Machine-learning estimates for possibly hypothetical materials.

Calculations on melt-quenched amorphous MgO-P2O5-SiO2 (23.5 mol% P2O5 and 9.9 mol% SiO2, balance MgO) with ML-r2SCAN with HSE06's shift (remark: a learned potential made the glass; this method failed a lab check) yield a predicted Tauc gap of 6.48 eV.

With ML-DFT (r2SCAN), we obtain for orthorhombic PtCoZr2 (Pmc21, orthorhombic) a plasma frequency of 2.40 eV.

Calculations on Li2Ti15Nb15C32 (Fmm2) with ML-DFT (r2SCAN) yield a shear modulus of 197 GPa.

Calculations on hexagonal Co (0001)/cubic Ge (100), lattice match 3 with ML-r2SCAN+rVV10 with HSE06 band edges (remark: this method failed a lab check) yield an electron barrier of 0.66 eV.

Calculations on Pnma GeSe(001) on Fd-3m Si(111), fit 2 with ML-r2SCAN+rVV10 with HSE06 band edges yield a valence offset (film less substrate) of -0.03 eV.

Calculations on monoclinic SrBa3Ge (P21/m, monoclinic) with ML-DFT (r2SCAN) yield a plasma frequency of 1.13 eV.

With ML-DFT (r2SCAN), we obtain for a Re/β-Ga2O3 (010) stack an interface energy of 2.42 J/m².

Calculations on Ge4Au4O13 (P43212) with ML-DFT (r2SCAN) yield an electron effective mass of 4.2 m_e.